SrMg₃SiN₄ (space group No. 88), Mg-site Co, growth conditions most conducive to defect formation
functional: ML-r2SCAN with HSE06 band edges
remark: further charges may be stable
formation energy for E_F in the middle of the band gap: 1.3 eV

GaAs0.9375P0.0625/Zn0.1875Cd0.8125S0.625Te0.375 on Al0.5Ga0.5As(001)
functional: ML-HSE06+SOC
remark: this method failed a lab check
hole barrier from GaAs₀.₉₃₇₅P₀.₀₆₂₅ into Zn₀.₁₈₇₅Cd₀.₈₁₂₅S₀.₆₂₅Te₀.₃₇₅: 0.2 eV

AlV₃O₉ (space group No. 15), Al-site Si, growth conditions most conducive to defect formation
functional: ML-r2SCAN with HSE06 band edges
remark: further charges may be stable
formation energy for E_F in the middle of the band gap: 0.2 eV

tetragonal NbAs(001) on top of orthorhombic Zn₂SnO₄(101) [spinel (111)]
functional: ML-r2SCAN+rVV10 with HSE06 band edges
remark: this method failed a lab check
electron barrier height: -0.4 eV